Machine-learning estimates, not calculations

Within ML-hybrid DFT (HSE06), the Te-F pair (TeAs–FAs) in gallium arsenide (remark: shallow levels aren't counted) is found to have a transition level above valence band (+3/+1) of 0.29 eV.

Within estimated hybrid DFT (HSE06), Ga migration by the vacancy mechanism in Si (space group Fd-3m) (diamond-cubic, on Si's site, paired with a vacancy of Si, charge +1) is found to have a migration barrier of 1.55 eV.

Within surrogate hybrid DFT (HSE06), a complex of a vanadium interstitial and a substitutional Li impurity at the Be site in wurtzite beryllium oxide (remark: shallow levels aren't counted) is found to have a transition level below conduction band (+1/0) of 4.28 eV.

The Ti-C pair (TiLa–CO) in hexagonal lanthana was studied in surrogate hybrid DFT (HSE06), where its binding energy (positive if they attract) (C_O(-2) + Ti_La(0) → C_O–Ti_La(-2)) equals 0.73 eV.

Diffusion of interstitial Ni in InGaAs2 (space group P-4m2) (ordered zinc-blende, +2 charge state) was studied in estimated hybrid DFT (HSE06), where its migration barrier equals 0.7 eV.

Within ML-estimated hybrid DFT (HSE06), the N-C pair (N(i)–C(Ge)) in germanium (remark: shallow levels aren't counted) is found to have a transition level above valence band (+1/0) of 0.23 eV.

Within estimated hybrid DFT (HSE06), the Zn-In pair (ZnZr–InHf) in HZO (space group Pc) (atomically ordered alloy) is found to have a binding energy (positive if they attract) (between neutral defects) of 0.77 eV.

Cu migration by the interstitial mechanism in GeO2 (space group P3121) (α-quartz, charge 0) was studied in estimated DFT (r2SCAN), where its migration barrier equals 0.27 eV.

The vacancy-As pair (VO–AsAl) in theta-aluminum oxide was studied in ML-hybrid DFT (HSE06) (remark: shallow levels aren't counted), where its transition level above valence band (+4/+2) equals 1.46 eV.

Within surrogate hybrid DFT (HSE06), the vacancy-Nb pair (VCd–NbCd) in cadmium telluride is found to have a binding energy (positive if they attract) (Nb_Cd(+1) + v_Cd(0) → Nb_Cd–v_Cd(+1)) of 0.19 eV.

Diffusion of interstitial Hf in scandia (space group Ia-3) (bixbyite, neutral) was studied in ML-predicted hybrid DFT (HSE06), where its migration barrier equals 2.1 eV.

Within ML-estimated hybrid DFT (HSE06), the H-Mo pair (H(i)–Mo(Zn)) in zinc telluride (remark: shallow levels aren't counted) is found to have a transition level above valence band (+2/+1) of 0.11 eV.

Within ML-hybrid DFT (HSE06), the F-Pt pair (F(i)–Pt(C)) in carbon (space group Fd-3m) (remark: shallow levels aren't counted) is found to have a transition level above valence band (-1/-2) of 4.44 eV.

The Si-Y pair (Si(i)–Y(Si)) in low quartz (silica) was studied in surrogate hybrid DFT (HSE06), where its binding energy (positive if they attract) (Y_Si(0) + Si_i(+2) → Y_Si–Si_i(+2)) equals 2.08 eV.

The O-Ga pair (OC–GaSi) in β-silicon carbide was studied in estimated hybrid DFT (HSE06), where its binding energy (positive if they attract) (Fermi level at the valence band's top) equals 1.56 eV.

Within ML-hybrid DFT (HSE06), the Zn-Ga pair (ZnO–GaZn) in zinc oxide (remark: shallow levels aren't counted) is found to have a transition level below conduction band (+5/+3) of 1.99 eV.

Within estimated hybrid DFT (HSE06), the Mg-In pair (MgIn–InP) in indium phosphide is found to have a binding energy (positive if they attract) (In_P(+2) + Mg_In(-1) + h⁺ → In_P–Mg_In(+2)) of 1.31 eV.

Within ML-estimated DFT (r2SCAN), diffusion of interstitial Sb in boron arsenide (space group F-43m) (zinc-blende, +3 charge state) is found to have a migration barrier of 2.85 eV.

Within estimated hybrid DFT (HSE06), Y on Ga's site next to a vacancy of Ga in wurtzite GaN (space group P63mc) is found to have a binding energy (positive if they attract) (Y_Ga(0) + v_Ga(+1) → Y_Ga–v_Ga(+1)) of 0.46 eV.

The Zn-Ta pair (Zn(i)–Ta(Zn)) in IGZO (space group P2/m) (atomically ordered alloy) was studied in surrogate hybrid DFT (HSE06) (remark: shallow levels aren't counted), where its transition level below conduction band (+5/+3) equals 1.09 eV.

Fe on Ga's site next to Se on P's site in zinc-blende GaP (space group F-43m) was studied in surrogate hybrid DFT (HSE06) (remark: shallow levels aren't counted), where its transition level above valence band (+1/0) equals 0.3 eV.

The Li-La pair (Li(i)–La(Ga)) in gallium antimonide was studied in ML-predicted hybrid DFT (HSE06), where its binding energy (positive if they attract) (Fermi level at the valence band's top) equals 0.15 eV.

Within surrogate DFT (r2SCAN), the Nb–vacancy pair moving on the Zn sublattice in zinc selenide (-1 charge state) is found to have a migration barrier of 1.72 eV.

The P–vacancy pair moving on the As sublattice in aluminum arsenide (+1 charge state) was studied in estimated DFT (r2SCAN), where its migration barrier equals 2.57 eV.